Values estimated by a neural network for materials that may not exist:

Calculations on SmCuGa3 in P2_1/c with ML-DFT-r2SCAN yield a reflectance at the dip of 55.1 %.

Calculations on the (10-12) face of Li2SrGeO4 in P3_121 with ML-DFT-r2SCAN yield an isotropic part of the surface stress tensor (positive for tension) of 0.07 N/m.

Calculations on KRb3ErGeF9 in Cc with ML-DFT-r2SCAN yield an A^U of 0.48.

With ML-DFT-r2SCAN, we obtain for LaPt5As in P4/mmm a cohesive energy (E_coh) of 5.62 eV/atom.

With ML-DFT-r2SCAN, we obtain for Ce2AlSe in Cmcm a min. plasma freq. of 1.38 eV.

With ML-DFT-r2SCAN, we obtain for VCr4Re4PO24 in C2/m a magnetic moment per atom of 0.006 μB/atom.

With ML-r2SCAN+rVV10, we obtain for Y3CuAgHSe3O3 in C2/m a bulk-to-shear modulus ratio of 2.43.

Calculations on Co4Cu3AgF24 in P1 with ML-r2SCAN with spin–orbit coupling yield a CB spin-splitting coefficient α of 0.0622 eV Å.